Compound & Symmetry & Method & Predicted E_gap [eV] \\
\hline
SrAg2Te2 (strontium silver telluride) & #164 & ML-HSE06+D3 & 1.72 \\
C14H18N4O4S2 & #2 & ML-hybrid DFT (HSE06) & 3.62 \\
Rb2Ce2MgSe6 (rubidium cerium magnesium selenide) & #12 & ML-hybrid DFT (HSE06) & 2.03 \\
Ca7Nb8O24 & Pm & ML-hybrid DFT (HSE06) & 0.09 \\
KYZrO4 (potassium yttrium zirconium oxide) & #26 & ML-hybrid DFT (HSE06) & 5.41 \\
Sn3SiO5 & #26 & ML-hybrid DFT (HSE06) & 2.23 \\
Na4TaGa3O9 (sodium tantalum gallium oxide) & #141 & ML-DD-r2SCANH & 6.21 \\
CaGeOS & #58 & ML-hybrid DFT (HSE06) & 2.62 \\
Lu3Mg2FeIr2O12 & P1 & ML-hybrid DFT (HSE06) & 1.27 \\
AuMn2UF8 (gold manganese uranium fluoride) & #139 & ML-hybrid DFT (HSE06) & 1.40 \\
C11H9Mg3O2S & #4 & ML-hybrid DFT (HSE06) & 3.50 \\
CaCoMnO4 & Pmmn & ML-hybrid DFT (HSE06) & 2.70 \\
Cs6Rb2Ga6Sb3Pd3Se20 & #2 & ML-hybrid DFT (HSE06) & 1.34 \\
BaAuGaSe3 (barium gold gallium selenide) & #56 & ML-hybrid DFT (HSE06) & 2.09 \\
K2Li2PdO4 (potassium lithium palladium oxide) & #160 & ML-hybrid DFT (HSE06) & 2.44 \\
Ca2AlPt3Cu4 & Pc & ML-hybrid DFT (HSE06) & 0.00 \\